Output of a DFT surrogate for materials that may not exist

Compound, Theory, Remark, Electron barrier height [eV]
tungsten disilicide (001) contact on cadmium telluride (110), ML-r2SCAN+rVV10 with HSE06 band edges, this method failed a lab check, 0.22
lithium (111) contact on yttrium oxyfluoride (0001), ML-r2SCAN+rVV10 with HSE06 band edges, this method failed a lab check, 0.93
hafnium nitride (100) contact on Cu2MgSiSe4 (110), ML-r2SCAN+rVV10 with HSE06 band edges, this method failed a lab check, 0.44
nickel antimonide (10-10) contact on Si2CN4 (100), ML-r2SCAN+rVV10 with HSE06 band edges, this method failed a lab check, 3.55